These calculated values have been blurred a little, so none is exact

Silicon hopping between interstitial positions in zincblende CdTe (space group F-43m) (q = 0) was studied in approximate HSE, where its energy barrier for three-dimensional migration equals 0.54 eV.
Vanadium hopping between interstitial positions in monoclinic O<sub>2</sub>Zr (space group P2<sub>1</sub>/c) (q = +2, unpaired electrons: 3) was studied in approximate HSE, where its [1 0 1] migration barrier equals 2.65 eV.
Tantalum hopping between interstitial positions in monoclinic HfO<sub>2</sub> (space group P2<sub>1</sub>/c) (q = +5) was studied in approximate r²SCAN, where its [1 0 1] migration barrier equals 2.46 eV.
Within approximate r²SCAN, potassium hopping between interstitial positions in anatase O<sub>2</sub>Ti (space group I4<sub>1</sub>/amd) (q = +1) is found to have an energy barrier for three-dimensional migration of 1.56 eV.
Sn migration by the interstitial mechanism in Y2O3 (space group Ia-3) (bixbyite, charge +4) was studied in approximate HSE, where its energy barrier for three-dimensional migration equals 1.69 eV.
Mo migration by the interstitial mechanism in SnO (space group P4/nmm) (tetragonal, charge +2, unpaired electrons: 2) was studied in approximate r²SCAN (remark: The search reached its limit of time before it had tried every likely hop, so a lower path is likelier than usual), where its migration barrier within the (0 0 1) plane equals 2.19 eV.
Diffusion of oxygen-site carbon via oxygen vacancies in tetragonal O<sub>3</sub>SrTi (space group I4/mcm) (q = 0) was studied in approximate HSE, where its energy barrier for three-dimensional migration equals 2.27 eV.
Within approximate r²SCAN, nitrogen hopping between interstitial positions in cuprite Cu<sub>2</sub>O (space group Pn-3m) (q = -1) (remark: At the lowest form the closed shell isn't the lowest electronic state; In HSE06 the form with 2 unpaired electrons is 0.26 eV lower, and its own barrier is 1.32 eV) is found to have an energy barrier for three-dimensional migration of 0.92 eV.
Arsenic hopping between interstitial positions in β-Ga<sub>2</sub>O<sub>3</sub> (space group C2/m) (q = +3) was studied in approximate r²SCAN, where its [0 1 0] migration barrier equals 0.81 eV.
Within approximate HSE, sodium hopping between interstitial positions in α-quartz GeO<sub>2</sub> (space group P3<sub>1</sub>21) (q = +1) (remark: 1 of the search's elastic bands or relaxations gave no result, which could hide a lower path) is found to have a [0 0 1] migration barrier of 0.06 eV.
Within approximate r²SCAN, Ga migration by the vacancy mechanism in ZrN (space group Fm-3m) (rock-salt, on Zr's site, paired with a vacancy of Zr) (remark: The lowest form has the vacancy as far from the guest as the definition allows, so they may repel, and be kept together only by the definition) is found to have an energy barrier for three-dimensional migration of 3.44 eV.
Hafnium hopping between interstitial positions in zincblende GaP (space group F-43m) (q = +4) was studied in approximate r²SCAN, where its energy barrier for three-dimensional migration equals 2.33 eV.
Within approximate HSE, H migration by the interstitial mechanism in YOF (space group R-3m) (rhombohedral, charge +1) is found to have a migration barrier within the (0 0 1) plane of 0.62 eV.
Within approximate HSE, zirconium hopping between interstitial positions in fluorite-type CaF<sub>2</sub> (space group Fm-3m) (q = +2, unpaired electrons: 2) (remark: r2SCAN's barrier changed by -0.58 eV from the smaller supercell to the larger, so it may not be converged in the cell's size; The lowest form's or the saddle's largest moves, in the smaller cell and then in HSE06, add up to over 0.8 Å, so HSE06's value is less sure) is found to have an energy barrier for three-dimensional migration of 2.63 eV.
Within approximate r²SCAN, arsenic hopping between interstitial positions in diamond-cubic C (space group Fd-3m) (q = -1) (remark: The program warned of excitonic_instability at the lowest form or on the highest hop, so an electronic state may not be the lowest; At the highest saddle the closed shell isn't the lowest electronic state; If the spin changes on the way, to 2 unpaired electrons, the barrier in r2SCAN could be as low as 7.31 eV; If the spin changes on the way, to 2 unpaired electrons, the barrier in HSE06 could be as low as 7.57 eV) is found to have an energy barrier for three-dimensional migration of 8.03 eV.
Diffusion of oxygen-site nitrogen via oxygen vacancies in rutile O<sub>2</sub>Sn (space group P4<sub>2</sub>/mnm) (q = +1) was studied in approximate r²SCAN, where its [0 0 1] migration barrier equals 2.15 eV.
Diffusion of aluminum-site lanthanum via aluminum vacancies in corundum Al<sub>2</sub>O<sub>3</sub> (space group R-3c) (q = -3) was studied in approximate r²SCAN (remark: The lowest form has the vacancy as far from the guest as the definition allows, so they may repel, and be kept together only by the definition), where its energy barrier for three-dimensional migration equals 2.57 eV.
S migration by the interstitial mechanism in Y3Al5O12 (space group Ia-3d) (garnet, charge -2) was studied in approximate r²SCAN (remark: r2SCAN's barrier changed by +0.52 eV from the smaller supercell to the larger, so it may not be converged in the cell's size; In r2SCAN a form with the displaced host atom further from the guest, or the host further rearranged, lies up to 0.4 eV below the lowest compact form), where its [1 -1 -1] migration barrier equals 2.04 eV.
Within approximate r²SCAN, iron hopping between interstitial positions in α-quartz O<sub>2</sub>Si (space group P3<sub>2</sub>21) (q = +2, unpaired electrons: 4) is found to have a [0 0 1] migration barrier of 0.11 eV.
Within approximate r²SCAN, tin hopping between interstitial positions in hexagonal La<sub>2</sub>O<sub>3</sub> (space group P-3m1) (q = 0) is found to have a migration barrier within the (0 0 1) plane of 0.55 eV.
Copper hopping between interstitial positions in zincblende SeZn (space group F-43m) (q = +1) was studied in approximate r²SCAN, where its energy barrier for three-dimensional migration equals 0.16 eV.
Within approximate r²SCAN, Cr migration by the interstitial mechanism in Si3N4 (space group P63/m) (β-phase, charge +1, unpaired electrons: 5) is found to have a [0 0 1] migration barrier of 0.53 eV.
Gallium hopping between interstitial positions in hexagonal BN (space group P6<sub>3</sub>/mmc) (q = +1) was studied in approximate r²SCAN, where its migration barrier within the (0 0 1) plane equals 0.06 eV.
Within approximate r²SCAN, iron hopping between interstitial positions in diamond-cubic Si (space group Fd-3m) (q = 0, unpaired electrons: 2) is found to have an energy barrier for three-dimensional migration of 0.89 eV.
Within approximate r²SCAN, chlorine hopping between interstitial positions in rhombohedral LiO<sub>3</sub>Ta (space group R3c) (q = -1) (remark: In r2SCAN another form that isn't compact lies up to 0.3 eV below the one that the barrier counts from) is found to have an energy barrier for three-dimensional migration of 0.59 eV.
Within approximate r²SCAN, sulfur hopping between interstitial positions in wurtzite AlN (space group P6<sub>3</sub>mc) (q = 0) is found to have an energy barrier for three-dimensional migration of 1.34 eV.
Within approximate r²SCAN, diffusion of nickel-site gallium via nickel vacancies in fcc Ni (space group Fm-3m) is found to have an energy barrier for three-dimensional migration of 2.02 eV.
Aluminum hopping between interstitial positions in zincblende AsB (space group F-43m) (q = +3) was studied in approximate r²SCAN, where its energy barrier for three-dimensional migration equals 1.83 eV.
Diffusion of silver-site ruthenium via silver vacancies in fcc Ag (space group Fm-3m) was studied in approximate r²SCAN, where its energy barrier for three-dimensional migration equals 1.28 eV.